Neural-network predictions.

ML-HSE06 hybrid DFT run on trigonal Mg3Al2HfO8 in No. 164 finished: estimated band-gap energy = 5.14 eV
ML-HSE06 hybrid DFT run on monoclinic SnNiF5 in No. 14 finished: estimated band-gap energy = 3.87 eV
ML-HSE06 hybrid DFT run on triclinic C15H10ClNO4S in No. 2 finished: estimated band-gap energy = 3.52 eV
ML-HSE06 hybrid DFT run on trigonal Zn6Ga2O9 in No. 162 finished: estimated band-gap energy = 2.93 eV
ML-HSE06 hybrid DFT run on Sc2Zr5S13 in P-1 finished: estimated band-gap energy = 1.80 eV
ML-HSE06 hybrid DFT run on CdIn2SiAs4 in I-4 finished: estimated band-gap energy = 0.89 eV
ML-HSE06 hybrid DFT run on BaAlGa9As10 in Pnn2 finished: estimated band-gap energy = 0.87 eV
ML-HSE06 hybrid DFT run on rhombohedral NaBe3RhO5 in No. 160 finished: estimated band-gap energy = 3.81 eV
ML-HSE06 hybrid DFT run on triclinic Sn7H7N2NdO8 in No. 2 (remark: 4f levels left out) finished: estimated band-gap energy = 2.80 eV
ML-HSE06 hybrid DFT run on triclinic P13H16N2O2Te in No. 2 finished: estimated band-gap energy = 2.23 eV
ML-HSE06 hybrid DFT run on rhombohedral Y6PuO12 in No. 148 finished: estimated band-gap energy = 2.72 eV
ML-HSE06 hybrid DFT run on S15H13FN2O in C2/c finished: estimated band-gap energy = 3.72 eV
ML-HSE06 hybrid DFT run on hexagonal LaMg2 in No. 191 finished: estimated band-gap energy = 0.00 eV
ML-HSE06 hybrid DFT run on Ca9Te10Ir3C2 in C2/m finished: estimated band-gap energy = 0.00 eV
ML-HSE06 hybrid DFT run on monoclinic NaBaRhF6 in No. 14 finished: estimated band-gap energy = 4.44 eV
ML-HSE06 hybrid DFT run on orthorhombic YPd2Au3 in No. 44 finished: estimated band-gap energy = 0.00 eV